Surrogate-model predictions

## silicon, nearest-neighbour configuration of the Ag-on-Si substitution and S on the Si sublattice
ML-estimated HSE06 results
remark: shallow levels aren't counted
0/-1 ionization level above the VBM: 0.94 eV

## wurtzite AlN in P63mc, Te in place of one N atom next to a Co interstitial
surrogate HSE06 results
remark: shallow levels aren't counted
+2/+1 level relative to the VBM: 3.78 eV

## 2H-MoS2, Ga_Mo substitutional defect and P at a site normally held by Mo side by side
ML-HSE06 results
remark: shallow levels aren't counted
-1/-2 thermodynamic level (from VBM): 0.55 eV

## cubic BAs in F-43m, Re_B substitutional defect next to one Al atom in place of a host B atom
ML-estimated HSE06 results
remark: shallow levels aren't counted
transition level above valence band (+1/0): 1.17 eV